Estimated by a model fitted to DFT

Within ML-estimated r²SCAN+rVV10, P6/mmm YbSi2(10-11) on Pnma La2TiO5(001) (remark: this method failed a lab check: work of separation) is found to have a work of separation of 1.2 J/m².
Within ML-estimated r²SCAN+rVV10, Fm-3m NbN(100) on Fm-3m NaCl(110) (remark: this method failed a lab check: work of separation) is found to have a work of separation of 0.4 J/m².
Within ML-estimated r²SCAN+rVV10, a film of cubic Ca (110) on palmierite-type Ba3P2O8 (0001) (remark: this method failed a lab check: work of separation) is found to have a work of separation of 0.6 J/m².
P-421c Pd4S(110) on P63/mmc SrCuAs(0001) was studied in ML-estimated r²SCAN+rVV10 (remark: this method failed a lab check: work of separation), where its work of separation equals 2.4 J/m².